# Estimates from a network trained on simulations (not calculations)

| compound | symmetry | method | minimum Drude plasma frequency over polarization directions [eV] |
|---|---|---|---|
| In<sub>4</sub>Pb | P4/nbm | ML-DFT (r2SCAN) | 6.30 |
| AgMgS<sub>2</sub> | P4/mmm | ML-r²SCAN+rVV10 | 3.35 |
| ZrPt2Sb2 | I4/mmm | ML-DFT (r2SCAN) | 2.93 |
| Al<sub>3</sub>GaLa<sub>2</sub> | P6<sub>3</sub>/mmc | ML-DFT (r2SCAN) | 3.23 |
| Ga<sub>3</sub>Nb<sub>12</sub>Sb | Pmmm | ML-DFT (r2SCAN) | 3.08 |
| Fe<sub>4</sub>Mn<sub>4</sub>Ni<sub>3</sub>Pt<sub>2</sub>Si<sub>3</sub> | R-3m | ML-DFT (r2SCAN) | 3.90 |
| Cu<sub>4</sub>Si<sub>2</sub>Y | R3m | ML-DFT (r2SCAN) | 4.10 |
| Ga<sub>2</sub>NbNi<sub>3</sub> | P4/mmm | ML-DFT (r2SCAN) | 4.99 |
| AsGeRu<sub>2</sub>Ti<sub>4</sub> | P-6m2 | ML-DFT (r2SCAN) | 2.66 |
| Ba<sub>2</sub>Y | I4/mmm | ML-DFT (r2SCAN) | 1.51 |
| GaVZn | Amm2 | ML-DFT (r2SCAN) | 2.43 |
| Al<sub>4</sub>Nb<sub>3</sub>Pd<sub>4</sub>Ru<sub>12</sub>V<sub>9</sub> | P1 | ML-DFT (r2SCAN) | 1.63 |